Output of a DFT surrogate.

At the ML-r²SCAN+rVV10 level, amorphous Mo oxynitride with 35% N (remark: a learned potential made the glass) shows a mass density ρm of 5.55 g/cm3.
At the ML-r²SCAN+rVV10 level, amorphous 80TiO₂·20HfO₂ (remark: a learned potential made the glass) shows a mass density ρm of 5.16 g/cm3.
According to ML-r²SCAN+rVV10, amorphous 45SiO₂·31ZnO·16WO₃·8SnO₂ (remark: a learned potential made the glass) has a mass density ρm of 4.21 g/cm3.
According to ML-r²SCAN+rVV10, amorphous Ta58Al42 oxide (remark: a learned potential made the glass) has a mass density ρm of 6.22 g/cm3.
According to ML-r²SCAN+rVV10, amorphous 75.9ZnO·17.1WO₃·7Ga₂O₃ (remark: a learned potential made the glass) has a mass density ρm of 5.90 g/cm3.
At the ML-r²SCAN+rVV10 level, amorphous 46.7HfO₂·19.8Ta₂O₅·33.5ZrO₂ (remark: a learned potential made the glass) shows a mass density ρm of 7.87 g/cm3.
According to ML-r²SCAN+rVV10, amorphous 72.4In₂O₃·17.2ZnO·10.3GeO₂ (remark: a learned potential made the glass) has a mass density ρm of 6.67 g/cm3.
According to ML-r²SCAN+rVV10, amorphous Al85Mg15 oxide (remark: a learned potential made the glass) has a mass density ρm of 3.10 g/cm3.